## AlP0.9375Sb0.0625/Al0.375Ga0.625As0.9375P0.0625 on GaP(001)
ML-HSE06+SOC results
remark: this method failed a lab check
Ev(first layer) - Ev(second layer): -0.64 eV

## SiGe (Ge fraction 0.9375)–SiGe (Ge fraction 0.125) heterointerface (substrate: Si0.875Sn0.125(110))
ML-HSE06+SOC results
remark: this method failed a lab check
Ev(first layer) - Ev(second layer): 0.63 eV

## In0.125Ga0.875As0.5625Sb0.4375–In0.875Ga0.125As0.125P0.875 heterointerface (substrate: GaSb(001))
ML-HSE06+SOC results
remark: this method failed a lab check
Ev(first layer) - Ev(second layer): 0.56 eV

## ZnS–ZnSSe (Se fraction 0.5) heterointerface (substrate: ZnSe(001))
ML-HSE06+SOC results
remark: this method failed a lab check
Ev(first layer) - Ev(second layer): -0.28 eV

## AlGaSb (Al fraction 0.875)–Al0.0625Ga0.9375As0.0625Sb0.9375 heterointerface (substrate: InP(110))
ML-HSE06+SOC results
remark: this method failed a lab check
Ev(first layer) - Ev(second layer): -0.30 eV

## In0.625Ga0.375As0.9375P0.0625–CdSe heterointerface (substrate: InP(110))
ML-HSE06+SOC results
remark: this method failed a lab check
Ev(first layer) - Ev(second layer): 0.69 eV

## GaAs/In0.125Al0.5Ga0.375As0.625P0.375 on In0.375Al0.625As(001)
ML-HSE06+SOC results
remark: this method failed a lab check
Ev(first layer) - Ev(second layer): 0.40 eV

## Ge0.90625Sn0.09375/Si0.15625Ge0.84375 on Si0.75Ge0.25(001)
ML-HSE06+SOC results
remark: this method failed a lab check
Ev(first layer) - Ev(second layer): 0.37 eV

## CdTe–CdMgTe (Cd fraction 0.625) heterointerface (substrate: CdTe(110))
ML-HSE06+SOC results
remark: this method failed a lab check
Ev(first layer) - Ev(second layer): 0.24 eV

## InGaAs (In fraction 0.625)–InP heterointerface (substrate: GaSb(001))
ML-HSE06+SOC results
remark: this method failed a lab check
Ev(first layer) - Ev(second layer): 0.35 eV

## AlAsP (P fraction 0.5625)–AlGaP (Al fraction 0.5625) heterointerface (substrate: GaAs(001))
ML-HSE06+SOC results
remark: this method failed a lab check
Ev(first layer) - Ev(second layer): -0.11 eV

## CdMgS (Cd fraction 0.4375)–AlAsSb (Sb fraction 0.75) heterointerface (substrate: InAs(001))
ML-HSE06+SOC results
remark: this method failed a lab check
Ev(first layer) - Ev(second layer): -1.85 eV

## In0.6875Al0.3125As0.6875Sb0.3125–GaSb heterointerface (substrate: GaAs(001))
ML-HSE06+SOC results
remark: this method failed a lab check
Ev(first layer) - Ev(second layer): -0.55 eV

## Si0.6875Ge0.3125/Si0.71875Ge0.28125 on Si0.03Ge0.97(001)
ML-HSE06+SOC results
remark: this method failed a lab check
Ev(first layer) - Ev(second layer): 0.02 eV

## InP/ZnSe0.4375Te0.5625 on InP(001)
ML-HSE06+SOC results
remark: this method failed a lab check
Ev(first layer) - Ev(second layer): -0.17 eV

## AlSb/Al0.75Ga0.25As0.4375Sb0.5625 on InP(110)
ML-HSE06+SOC results
remark: this method failed a lab check
Ev(first layer) - Ev(second layer): 0.35 eV